Note: every value here is a machine-learned estimate of the named method's result; none was calculated or measured. Some random noise has been added.

For a system consisting of a single Mo interstitial at the plane of contact between a-ZrO1.71N0.19 and SiGe3(001) (remark: an idealized interface; a learned potential made the glass), the ML-estimated DFT (r2SCAN) bulk-to-interface transfer energy (dopant energy at the best interface site minus that in the semiconductor) is about -1.53 eV.
Here the bulk-to-interface transfer energy (dopant energy at the best interface site minus that in the semiconductor) for an interface between La (fcc) and Ge(100) containing an interstitial Cr atom (remark: an idealized interface) is given by ML-estimated DFT (r2SCAN) as -2.3 eV.
Property: separation energy per unit area (after relaxation, impurity kept on the side that minimizes the energy); system: an overlayer of Au(111) on Y2SiO5(-111) (X2 oxyorthosilicate structure) with O at 1/4 monolayer coverage at the buried interface (remark: this method failed a lab check: a work of adhesion's change between two substrates); ML-estimated r2SCAN+rVV10 value: about 1.1 J/m^2.
The table lists the ML-estimated DFT (r2SCAN) interface segregation energy (referenced to the dopant inside the semiconductor, negative if the best interface site attracts it) for a substitutional In atom at the interface that SiGe3(001) forms with a-Al0.7Ca0.3O1.35 (remark: an idealized interface; a learned potential made the glass) as -0.4 eV.
We report the ML-estimated hybrid DFT (HSE06) capture energy (drop in energy on adding one neutral interstitial to the neutral cluster) for silicon containing an extra N atom between lattice sites attached to a single BiV defect as about 4.01 eV.
If you need the association energy for neutral pair from neutral constituents (energy cost of separating the pair) for a gallium substitutional next to a strontium substitutional in α-germanium, ML-estimated hybrid DFT (HSE06) gives 0.8 eV.
The relaxed separation energy per unit area for the interface between Hf(0001) and Mo-terminated Mo3Si(110) (A15 structure) containing an amount of Cl equivalent to 0.91 ML (remark: not checked against measurements), according to ML-estimated DFT (r2SCAN), is about 0.5 J/m^2.
In this work, the binding energy (positive if they attract) (between neutral defects) for Br on Si's site next to Sn on Si's site in diamond cubic Si (Fd-3m) at the ML-estimated hybrid DFT (HSE06) level is about 0.8 eV.
The ML-estimated DFT (r2SCAN) data give the separation energy per unit area (after relaxation, impurity kept on the side that minimizes the energy) for Au(001) on CoSi(110) (FeSi structure) with 7.4 atoms/nm² of S where the two meet (remark: not checked against measurements) as 0.34 J/m^2.
The ML-estimated r2SCAN+rVV10 separation energy per unit area (after relaxation, impurity kept on the side that minimizes the energy) for Ni(111) bonded to LaOBr(001) (matlockite structure) with a sheet density of 1.0e15 S atoms per cm² in between (remark: this method failed a lab check: a work of adhesion's change between two substrates) is 0.1 J/m^2.
For reference, the ML-estimated hybrid DFT (HSE06) binding energy Eb for neutral pair from neutral constituents (positive means attraction) for the complex formed by a silver substitutional and a cadmium substitutional in silicon-I is 1.0 eV.
